ML estimates for materials that may not exist (not first-principles results).

crystal  theory  remark  result
KTa0.75Nb0.25O3/SrSnO3 on Ba0.5Sr0.5HfO3(001)  an ML model of a dielectric-dependent hybrid + spin-orbit coupling  this method failed a lab check  electron barrier from KTa$_{0.75}$Nb$_{0.25}$O$_3$ into SrSnO$_3$ 0.14 eV
junction between YInO$_3$ and LaLuO$_3$ on PbSnO$_3$(001)  an ML model of a dielectric-dependent hybrid + spin-orbit coupling  this method failed a lab check  electron barrier from YInO$_3$ into LaLuO$_3$ 2.13 eV
junction between β-AlGaO$_3$ and β-Al$_{0.25}$In$_{0.25}$Ga$_{1.5}$O$_3$ on β-Al$_{0.5}$In$_{0.5}$GaO$_3$(010)  an ML model of a dielectric-dependent hybrid + spin-orbit coupling  this method failed a lab check  electron barrier from β-AlGaO$_3$ into β-Al$_{0.25}$In$_{0.25}$Ga$_{1.5}$O$_3$ -0.96 eV
junction between BaZr$_{0.25}$Ge$_{0.75}$O$_3$ and PbHf$_{0.25}$Ti$_{0.75}$O$_3$ on EuScO$_3$(001)  an ML model of a dielectric-dependent hybrid + spin-orbit coupling  this method failed a lab check  electron barrier from BaZr$_{0.25}$Ge$_{0.75}$O$_3$ into PbHf$_{0.25}$Ti$_{0.75}$O$_3$ -0.27 eV
junction between K$_{0.5}$Na$_{0.5}$Ta$_{0.75}$Nb$_{0.25}$O$_3$ and SrZrO$_3$ on Ba$_{0.5}$Pb$_{0.5}$TiO$_3$(001)  an ML model of a dielectric-dependent hybrid + spin-orbit coupling  this method failed a lab check  electron barrier from K$_{0.5}$Na$_{0.5}$Ta$_{0.75}$Nb$_{0.25}$O$_3$ into SrZrO$_3$ 2.01 eV
junction between Sr$_{0.5}$Pb$_{0.5}$TiO$_3$ and LaAl$_{0.5}$In$_{0.5}$O$_3$ on CaZr$_{0.5}$Ge$_{0.5}$O$_3$(001)  an ML model of a dielectric-dependent hybrid + spin-orbit coupling  this method failed a lab check  electron barrier from Sr$_{0.5}$Pb$_{0.5}$TiO$_3$ into LaAl$_{0.5}$In$_{0.5}$O$_3$ 2.67 eV
junction between BiGaO$_3$ and LaAl$_{0.5}$In$_{0.5}$O$_3$ on PbSn$_{0.5}$Ti$_{0.5}$O$_3$(001)  an ML model of a dielectric-dependent hybrid + spin-orbit coupling  this method failed a lab check  electron barrier from BiGaO$_3$ into LaAl$_{0.5}$In$_{0.5}$O$_3$ 2.12 eV
Ca0.5Pb0.5Zr0.5Ge0.5O3/K0.5Ag0.5Ta0.5Sb0.5O3 on La0.5Y0.5ScO3(001)  an ML model of a dielectric-dependent hybrid + spin-orbit coupling  this method failed a lab check  electron barrier from Ca$_{0.5}$Pb$_{0.5}$Zr$_{0.5}$Ge$_{0.5}$O$_3$ into K$_{0.5}$Ag$_{0.5}$Ta$_{0.5}$Sb$_{0.5}$O$_3$ -0.85 eV
β-Al1.25Ga0.75O3/β-Al0.75In0.25GaO3 on β-Al0.5Ga1.5O3(010)  an ML model of a dielectric-dependent hybrid + spin-orbit coupling  this method failed a lab check  electron barrier from β-Al$_{1.25}$Ga$_{0.75}$O$_3$ into β-Al$_{0.75}$In$_{0.25}$GaO$_3$ -0.84 eV
junction between NaSbO$_3$ and BaTiO$_3$ on SrTiO$_3$(001)  an ML model of a dielectric-dependent hybrid + spin-orbit coupling  this method failed a lab check  electron barrier from NaSbO$_3$ into BaTiO$_3$ 1.04 eV
LaAl0.25Y0.75O3/PbSnO3 on LaSc0.25In0.75O3(001)  an ML model of a dielectric-dependent hybrid + spin-orbit coupling  this method failed a lab check  electron barrier from LaAl$_{0.25}$Y$_{0.75}$O$_3$ into PbSnO$_3$ -3.15 eV
AgTa0.75Sb0.25O3/PbHfO3 on BiScO3(001)  an ML model of a dielectric-dependent hybrid + spin-orbit coupling  this method failed a lab check  electron barrier from AgTa$_{0.75}$Sb$_{0.25}$O$_3$ into PbHfO$_3$ 0.38 eV